Rough figures, taken from calculations and perturbed at random.

Density functional theory with approximate hybrid DFT (HSE06) puts the binding energy (positive if they attract) (between neutral defects) for an aluminum–vacancy defect pair (Al_{Zr}–V_{O}) in monoclinic ordered Hf0.5Zr0.5O2 (Pc, ordered alloy) at 3.93 eV.
The approximate hybrid DFT (HSE06) data give the binding energy (positive if they attract) (between neutral defects) for a titanium–vacancy defect pair (Ti_{Hf}–V_{Hf}) in baddeleyite-type HfO2 (remark: the host may rearrange around Ti_Hf–v_Hf(0); Ti_Hf–v_Hf can rearrange into a lower defect; the host may rearrange around v_Hf(0)) as 0.32 eV.
The entry for a nitrogen–titanium defect pair (N_{C}–Ti_{Si}) in 4H-SiC (P6_3mc) records the approximate hybrid DFT (HSE06) binding energy (positive if they attract) (between neutral defects) as about 1.3 eV.
When a carbon–zirconium defect pair (C_{N}–Zr_{Al}) in wurtzite AlN is treated with approximate hybrid DFT (HSE06), the binding energy (positive if they attract) (between neutral defects) is 3.7 eV.
Evaluating the binding energy (positive if they attract) (between neutral defects) for a calcium–vacancy defect pair (Ca_{La}–V_{La}) in rhombohedral LaAlO3 (R-3c) (remark: the host may rearrange around Ca_La–v_La(0)) with approximate hybrid DFT (HSE06) gives 1.0 eV.
Approximate hybrid DFT (HSE06) | an arsenic–carbon defect pair (As_{Si}–C_{i}) in diamond cubic Si | binding energy (positive if they attract) (between neutral defects) | about 0.63 eV
Q: What is the approximate hybrid DFT (HSE06) binding energy (positive if they attract) (between neutral defects) for an aluminum–hydrogen defect pair (Al_{Ti}–H_{i}) in rutile TiO2 (remark: sensitive to the host's soft mode)? A: about 2.8 eV.
The binding energy (positive if they attract) (between neutral defects) for B on Ge's site next to C on Ge's site in diamond-cubic Ge (Fd-3m), according to approximate hybrid DFT (HSE06), is about -0.14 eV.
The approximate hybrid DFT (HSE06) number for the binding energy (positive if they attract) (between neutral defects) of a fluorine–fluorine defect pair (F_{i}–F_{i}) in diamond-cubic Ge is about 1.56 eV.
The short answer is that the approximate hybrid DFT (HSE06) binding energy (positive if they attract) (between neutral defects) for a lithium–titanium defect pair (Li_{Ga}–Ti_{Ga}) in monoclinic Ga2O3 is about 3.4 eV.
For a titanium–vacancy defect pair (Ti_{Ga}–V_{Ga}) in monoclinic Ga2O3 (remark: v_Ga can rearrange into a lower defect), the approximate hybrid DFT (HSE06) binding energy (positive if they attract) (between neutral defects) is 3.13 eV.
Here the binding energy (positive if they attract) (between neutral defects) for a scandium–scandium defect pair (Sc_{Al}–Sc_{Al}) in wurtzite AlN is given by approximate hybrid DFT (HSE06) as about 0.02 eV.
With exchange and correlation described by approximate hybrid DFT (HSE06), the binding energy (positive if they attract) (between neutral defects) for a zirconium–copper defect pair (Zr_{Si}–Cu_{i}) in alpha-quartz SiO2 is 0.7 eV.
For reference, the approximate hybrid DFT (HSE06) binding energy (positive if they attract) (between neutral defects) for B on Al's site next to Sc on Al's site in wurtzite AlN (P63mc) is about 0.13 eV.
What does approximate hybrid DFT (HSE06) give for the binding energy (positive if they attract) (between neutral defects) of Al on Si's site next to interstitial C in 4H-SiC (P63mc)? about 2.0 eV.
For the binding energy (positive if they attract) (between neutral defects) of F on O's site next to Ti on Mg's site in MgO (Fm-3m), approximate hybrid DFT (HSE06) yields about -0.1 eV.
The binding energy (positive if they attract) (between neutral defects) obtained with approximate hybrid DFT (HSE06) for a tin–fluorine defect pair (Sn_{Si}–F_{i}) in quartz (SiO2) (P3_221) (remark: Sn_Si–F_i can rearrange into a lower defect; F_i can rearrange into a lower defect) is -0.03 eV.
Within approximate hybrid DFT (HSE06), the binding energy (positive if they attract) (between neutral defects) for N on O's site next to a vacancy of Al in θ-Al2O3 (C2/m) (remark: N_O–v_Al can rearrange into a lower defect) comes to about 3.18 eV.
